Within ML-r²SCAN, monoclinic Ba4Sb3O10 in No. 8 (temp. 300 K) is found to have an isotope-pure lattice thermal conductivity (LTC) of 1.43 W/mK.

Within ML-r2SCAN+rVV10, trigonal B2O3 in No. 152 is found to have a static dielectric constant κ of 4.85.

Within ML-r2SCANh, monoclinic AlIn2Ga3N6 in No. 14 is found to have a static dielectric constant κ of 10.4.

Within ML-r2SCAN+rVV10 with HSE06 band edges, the β-gallia-structured Ga2O3(010)–Ta(110) interface is found to have an electron barrier height of 0.47 eV.

Within ML-r²SCAN, triclinic RuSb32O47 in No. 1 is found to have a rigidity modulus of 17.9 GPa.

the LiTaO3(10−10)–RuAl(110) interface was studied in ML-r2SCAN+rVV10 (remark: this method failed a lab check), where its interface separation energy equals 1.33 J/m^2.

rhombohedral Li2RbSbCl6 in No. 148 was studied in ML-HSE06, where its predicted bandgap energy equals 4.24 eV.

Within ML-r²SCAN, triclinic Ca5Lu4Sc6O5 in No. 2 is found to have a bulk modulus K of 49.9 GPa.

melt-quenched amorphous B17Co57P26 was studied in ML-r²SCAN (remark: a learned potential made the glass), where its material density equals 7.09 g/cm³.

Within ML-r²SCAN, monoclinic Pr3Tm2Ru2 in No. 15 is found to have a bare plasma frequency ωpl of 2.02 eV.

rhombohedral CuCo2AuO4 in No. 166 (temp. 300 K) was studied in ML-r2SCAN+U, where its isotope-pure lattice thermal conductivity (LTC) equals 77 W/mK.

A (112)-oriented surface of tetragonal Ni2GaSn3 in No. 122 was studied in ML-BEEF-vdW, on RPBE's structures, where its CO adsorption energy (BEEF-vdW) equals -1.25 eV.